Predictions of a model fitted to DFT for materials that may not exist (not first-principles results).

Task: estimate the ML-r2SCAN+U result for tetragonal cadmium gallium oxide [P4122, tetragonal] (remark: without LO-TO splitting).
Answer: highest phonon wavenumber at q = 0 (without LO–TO splitting) 699 cm⁻¹

Q: What does ML-r2SCAN give for orthorhombic Ba2S5Y2 [Pbam, orthorhombic] (remark: without LO-TO splitting)?
A: The highest phonon wavenumber at q = 0 (without LO–TO splitting) is 346 cm⁻¹.

Task: estimate the ML-r2SCAN result for Ba7ZrIn2B6O21 [R-3] (remark: without LO-TO splitting).
Answer: highest phonon wavenumber at q = 0 (without LO–TO splitting) 1267 cm⁻¹

Task: estimate the ML-r2SCAN result for cubic CdHo2Te4 [Fd-3m, cubic] (remark: without LO-TO splitting).
Answer: highest phonon wavenumber at q = 0 (without LO–TO splitting) 173 cm⁻¹

Q: What does ML-r2SCAN give for trigonal LBGO [P31, trigonal] (remark: without LO-TO splitting)?
A: The highest phonon wavenumber at q = 0 (without LO–TO splitting) is 1064 cm⁻¹.

Task: estimate the ML-HSE06 result for triclinic Hf3La4O12 [P-1, triclinic] (remark: without LO-TO splitting).
Answer: highest phonon wavenumber at q = 0 (without LO–TO splitting) 703 cm⁻¹

Task: estimate the ML-r2SCAN+U result for CuCoF3 [C2/m] (remark: without LO-TO splitting).
Answer: highest phonon wavenumber at q = 0 (without LO–TO splitting) 485 cm⁻¹

Q: What does ML-r2SCAN+rVV10 give for SrGeSe3 [Cmce] (remark: without LO-TO splitting)?
A: The highest phonon wavenumber at q = 0 (without LO–TO splitting) is 316 cm⁻¹.